Compound & Symmetry & Case & Functional & Remark & Result \\
\hline
BiHgO2Cl & C2/m & Hg vacancy, in the growth that favours it most & ML-r²SCAN with HSE06 band edges & further charges may be stable & ΔH$_f$ (E$_F$ = E$_{VBM}$ + E$_g$/2) 1.93 eV \\
BiIn$_2$Se$_4$ & P4/nnc & nitrogen dopant on a selenium site (N$_{Se}$), in the growth that favours it most & ML-r²SCAN+rVV10 with HSE06 band edges & further charges may be stable & ΔH$_f$ (E$_F$ = E$_{VBM}$ + E$_g$/2) 2.72 eV \\
BaTi$_6$O$_{13}$ (barium hexatitanate) & P$\bar{1}$ & yttrium dopant on a titanium site (Y$_{Ti}$) & an ML model of the study of a defect (r²SCAN, against HSE06's band edges) & further charges may be stable & E$_f$(defect) at E$_F$ = (E$_V$ + E$_C$)/2 for the most favorable chemical potentials 1.45 eV \\
Sr2Al2O5 & Ima2 & Ca on Sr's site, in the growth that favours it most & ML-r²SCAN with HSE06 band edges & further charges may be stable & ΔH$_f$ (E$_F$ = E$_{VBM}$ + E$_g$/2) 0.12 eV \\
Na2YAcF8 & I-4m2 & F vacancy, in the growth that favours it most & ML-r²SCAN with HSE06 band edges & further charges may be stable & ΔH$_f$ (E$_F$ = E$_{VBM}$ + E$_g$/2) -1.88 eV \\
Ag$_2$CdSnSe$_2$S$_2$ & Fmm2 & cadmium vacancy (V$_{Cd}$), in the growth that favours it most & ML-r²SCAN with HSE06 band edges & further charges may be stable & ΔH$_f$ (E$_F$ = E$_{VBM}$ + E$_g$/2) 1.45 eV \\
Ba$_3$PbO$_4$ & C2/c & oxygen vacancy (V$_{O}$), in the growth that favours it most & ML-r²SCAN with HSE06 band edges & further charges may be stable & ΔH$_f$ (E$_F$ = E$_{VBM}$ + E$_g$/2) 0.68 eV \\
Ca2TiO4 & I4/mmm & F on O's site, in the growth that favours it most & ML-r²SCAN with HSE06 band edges & further charges may be stable & ΔH$_f$ (E$_F$ = E$_{VBM}$ + E$_g$/2) -1.84 eV \\
Mn2F5 & Cmcm & interstitial F, in the growth that favours it most & ML-r²SCAN with HSE06 band edges & further charges may be stable & ΔH$_f$ (E$_F$ = E$_{VBM}$ + E$_g$/2) 0.58 eV \\
Co2GeO4 & Pnma & Fe on Co's site & an ML model of the study of a defect (r²SCAN, against HSE06's band edges, with one trapped carrier's self-interaction removed) & further charges may be stable & E$_f$(defect) at E$_F$ = (E$_V$ + E$_C$)/2 for the most favorable chemical potentials 0.67 eV \\
Se (elemental selenium) & P3$_1$21 & substitutional nitrogen atom (N$_{Se}$), in the growth that favours it most & ML-r²SCAN+rVV10 with HSE06 band edges & further charges may be stable & ΔH$_f$ (E$_F$ = E$_{VBM}$ + E$_g$/2) 3.37 eV \\
Mg$_4$Si$_6$Ni$_2$Ge$_3$O$_{24}$ & P2/c & oxygen vacancy (V$_{O}$), in the growth that favours it most & ML-r²SCAN with HSE06 band edges & further charges may be stable & ΔH$_f$ (E$_F$ = E$_{VBM}$ + E$_g$/2) 2.34 eV \\
Er$_2$HfS$_5$ & Pnma & manganese dopant on an erbium site (Mn$_{Er}$), in the growth that favours it most & ML-r²SCAN with HSE06 band edges & further charges may be stable & ΔH$_f$ (E$_F$ = E$_{VBM}$ + E$_g$/2) 0.87 eV \\
SrIn4O7 & C2/c & O vacancy, in the growth that favours it most & ML-r²SCAN with HSE06 band edges & further charges may be stable & ΔH$_f$ (E$_F$ = E$_{VBM}$ + E$_g$/2) -0.57 eV \\
PrO(NO$_3$) & P$\bar{6}$2c & interstitial hydrogen atom (H$_{i}$) & an ML model of the study of a defect (r²SCAN, against HSE06's band edges) & further charges may be stable & E$_f$(defect) at E$_F$ = (E$_V$ + E$_C$)/2 for the most favorable chemical potentials 0.89 eV \\
Ta$_2$O$_5$ (ditantalum pentoxide) & Cm & fluorine dopant on an oxygen site (F$_{O}$), in the growth that favours it most & ML-r²SCAN with HSE06 band edges & further charges may be stable & ΔH$_f$ (E$_F$ = E$_{VBM}$ + E$_g$/2) -0.91 eV \\
ZnSiAsP & Cc & nickel dopant on a zinc site (Ni$_{Zn}$) & an ML model of the study of a defect (r²SCAN, against HSE06's band edges) & further charges may be stable & E$_f$(defect) at E$_F$ = (E$_V$ + E$_C$)/2 for the most favorable chemical potentials 0.95 eV \\
ZnIn$_2$ZrO$_6$ & R3 & lead dopant on an indium site (Pb$_{In}$) & an ML model of the study of a defect (r²SCAN, against HSE06's band edges) & further charges may be stable & E$_f$(defect) at E$_F$ = (E$_V$ + E$_C$)/2 for the most favorable chemical potentials 0.04 eV \\
RuGa$_2$ & Fddd & silicon dopant on a gallium site (Si$_{Ga}$), in the growth that favours it most & ML-r²SCAN with HSE06 band edges & further charges may be stable & ΔH$_f$ (E$_F$ = E$_{VBM}$ + E$_g$/2) 0.51 eV \\
Cu2InGaTe2Se2 & C2 & N on Se's site, in the growth that favours it most & ML-r²SCAN+rVV10 with HSE06 band edges & further charges may be stable & ΔH$_f$ (E$_F$ = E$_{VBM}$ + E$_g$/2) 2.12 eV \\
CaGeSiO5 & C2/c & Cl on O's site, in the growth that favours it most & ML-r²SCAN with HSE06 band edges & further charges may be stable & ΔH$_f$ (E$_F$ = E$_{VBM}$ + E$_g$/2) 2.19 eV \\
CaBi2Nb2O9 & Cmc21 & O vacancy, in the growth that favours it most & ML-r²SCAN with HSE06 band edges & further charges may be stable & ΔH$_f$ (E$_F$ = E$_{VBM}$ + E$_g$/2) 0.02 eV \\
triclinic La$_2$W$_2$O$_9$ & - & praseodymium dopant on a lanthanum site (Pr$_{La}$), in the growth that favours it most & ML-r²SCAN with HSE06 band edges & further charges may be stable & ΔH$_f$ (E$_F$ = E$_{VBM}$ + E$_g$/2) 0.10 eV \\
CaHfO$_3$ (calcium hafnium oxide) & Pnma & lithium dopant on a calcium site (Li$_{Ca}$), in the growth that favours it most & ML-r²SCAN with HSE06 band edges & further charges may be stable & ΔH$_f$ (E$_F$ = E$_{VBM}$ + E$_g$/2) -0.20 eV \\
Cu2Al2Se3S & C2 & Mn on Al's site & an ML model of the study of a defect (r²SCAN, against HSE06's band edges) & further charges may be stable & E$_f$(defect) at E$_F$ = (E$_V$ + E$_C$)/2 for the most favorable chemical potentials -0.19 eV \\
TiGeO$_4$ & Cmmm & cobalt dopant on a titanium site (Co$_{Ti}$) & an ML model of the study of a defect (r²SCAN, against HSE06's band edges) & further charges may be stable & E$_f$(defect) at E$_F$ = (E$_V$ + E$_C$)/2 for the most favorable chemical potentials 0.97 eV \\
ZnNbO3F & No. 2 & substitutional Pd on the Zn site, in the growth that favours it most & ML-r²SCAN with HSE06 band edges & further charges may be stable & ΔH$_f$ (E$_F$ = E$_{VBM}$ + E$_g$/2) 0.99 eV \\
Ag$_2$CdSiSe$_2$S$_2$ & C2 & chlorine dopant on a selenium site (Cl$_{Se}$), in the growth that favours it most & ML-r²SCAN with HSE06 band edges & further charges may be stable & ΔH$_f$ (E$_F$ = E$_{VBM}$ + E$_g$/2) 0.73 eV \\
GaAl2P3 & Cc & Mg on Ga's site, in the growth that favours it most & ML-r²SCAN with HSE06 band edges & further charges may be stable & ΔH$_f$ (E$_F$ = E$_{VBM}$ + E$_g$/2) 0.63 eV \\
NaCaZn$_3$Sb$_3$As$_4$ & P2$_1$ & aluminum dopant on a zinc site (Al$_{Zn}$), in the growth that favours it most & ML-r²SCAN+rVV10 with HSE06 band edges & further charges may be stable & ΔH$_f$ (E$_F$ = E$_{VBM}$ + E$_g$/2) 0.54 eV \\
Ga$_2$SbAs & P$\bar{4}$m2 & magnesium dopant on a gallium site (Mg$_{Ga}$), in the growth that favours it most & ML-r²SCAN+rVV10 with HSE06 band edges & further charges may be stable & ΔH$_f$ (E$_F$ = E$_{VBM}$ + E$_g$/2) 0.54 eV \\
CoVO$_4$ & I4$_1$/a & nickel dopant on a cobalt site (Ni$_{Co}$) & an ML model of the study of a defect (r²SCAN, against HSE06's band edges) & further charges may be stable & E$_f$(defect) at E$_F$ = (E$_V$ + E$_C$)/2 for the most favorable chemical potentials 0.70 eV \\